# Properties predicted by machine learning for known or invented materials (not simulated directly)

Task: estimate the ML-r²SCAN+rVV10 with HSE06 band edges result for a missing Ga atom (VGa) in Cd2Ga2S5 [C2] (optimal growth conditions for forming the defect) (remark: further charges may be stable).
Answer: E_form (E_F at midgap) 2.4 eV

Q: What does ML-r²SCAN give for Mg3HfO5 [Pc]?
A: The static dielectric constant is 18.

Q: What does ML-r²SCAN+D3 give for As42Si36Ge15Te7 glass (remark: a learned potential made the glass)?
A: The ΔE_form is -0.1 eV atom⁻¹.

Task: estimate the ML-r²SCAN+U result for MgNi4O5 [C2/m].
Answer: shear modulus μ 114 GPa

Q: What does ML-HSE06 with spin–orbit coupling give for a SiGe (Ge content 84.375%)/In0.125Al0.375Ga0.5As heterostructure on a (001) Si0.75Ge0.25 substrate (remark: this method failed a lab check)?
A: The VBO (Si0.15625Ge0.84375 − In0.125Al0.375Ga0.5As) is 0.6 eV.

Q: What does ML-r²SCAN+rVV10 with HSE06 band edges give for Cu(111) on Si3N4(0001) (β-silicon nitride structure)?
A: The electron barrier height is 3.8 eV.

Q: What does ML-r²SCAN give for a neutral Ga vacancy in Sc2GaN [Cmcm] (Ga-rich)?
A: The E_form is 2.0 eV.

Q: What does ML-r²SCAN+rVV10 give for PtCoO2 (0001) (R-3m) grown on HfS2 (0001) (P-3m1) (remark: this method failed a lab check)?
A: The W_sep is 2.4 J m-2.

Q: What does ML-r²SCAN+U give for Cs2Pu(PO4)2 [P-3m1]?
A: The E_f is -2.8 eV atom⁻¹.

Task: estimate the ML-r²SCAN result for the Ge_Co–Co_Ge double antisite in Ce2CoCuGe4 [Amm2] (charge: 0).
Answer: ΔE for site exchange of a nearby atom pair 1.1 eV

Q: What does ML-r²SCAN give for F4MgSn [C2/c]?
A: The high-frequency dielectric constant ε_∞ (r2SCAN) is 2.9.

Task: estimate the ML-r²SCAN+rVV10 result for Na0.62Si0.38O0.57N0.33 glass (remark: a learned potential made the glass).
Answer: Young's modulus 67 GPa

Q: What does ML-r²SCAN+rVV10 with HSE06 band edges give for CoSi (110) (P2_13) on a BiAlO3 (11-20) (R3c) substrate (remark: this method failed a lab check)?
A: The electron barrier height is 0.8 eV.

Q: What does ML-r²SCAN give for amorphous Co66Fe25Zr9 (remark: a learned potential made the glass; the modulus is about 15% above a fully relaxed glass's)?
A: The Young's modulus is 149 GPa.

Task: estimate the ML-r²SCAN+rVV10 with HSE06 band edges result for Hf3Te2 (001) (I4/mmm) on a RbYS2 (10-14) (R-3m) substrate (remark: this method failed a lab check).
Answer: electron barrier height 2.0 eV

Q: What does ML-r²SCAN give for the (102) surface of Al2IrPt2 [I4/mmm]?
A: The work function Φ is 4.9 eV.

Task: estimate the ML-HSE06 on a learned potential's paths result for Ba diffusing interstitially in Ba3CdSe4 [P-43m] (ion charge: 2, path: the easiest).
Answer: migration energy ΔE_m 0.7 eV

Q: What does ML-r²SCAN with hybrid band edges give for a Gd0.7La0.3O0.91N0.39/SiGe3 gate stack (remark: a learned potential made the glass; this method failed a lab check)?
A: The conduction band offset (barrier for electrons) is 1.3 eV.

Q: What does ML-HSE06 with spin–orbit coupling give for an InAsP (P content 62.5%)/In0.1875Al0.75Ga0.0625As0.6875Sb0.3125 heterostructure on a (001) AlAs substrate (remark: this method failed a lab check)?
A: The VBO (InAs0.375P0.625 − In0.1875Al0.75Ga0.0625As0.6875Sb0.3125) is -0.2 eV.

Q: What does ML-r²SCAN+U give for MoO12Ru2Sr4W [C2]?
A: The effective mass (holes) is 2.5 m₀.

Task: estimate the ML-r²SCAN+rVV10 with HSE06 band edges result for the interface between TiN (001) and WO3 (010).
Answer: electron barrier height -0.1 eV

Task: estimate the ML-r²SCAN+rVV10 result for the (001) surface of Bi7Te [C2/m].
Answer: work function Φ 4.2 eV

Task: estimate the ML-r²SCAN+rVV10 result for PdS4Ti2 [Fd-3m].
Answer: estimated E_g 0.0 eV

Task: estimate the ML-r²SCAN, with HSE06's ε∞ result for AtO5SiTa [Pnma].
Answer: static dielectric constant 18